ML-DFT-r2SCAN gives Cr₆Cu₆Mo₃V₇Zn₃Zr₃ (P4̄m2) a total solar absorptance of an opaque surface of 39.6 %.
ML-DFT-r2SCAN predicts that Ba₃C₄Ru (C2/m) has a total solar absorptance of an opaque surface of 61.8 %.
ML-r2SCAN+rVV10 gives BiHfS (C2/m) a total solar absorptance of an opaque surface of 47.5 %.
ML-DFT-r2SCAN predicts that GeIr₂La₆ (Immm) has a total solar absorptance of an opaque surface of 42.2 %.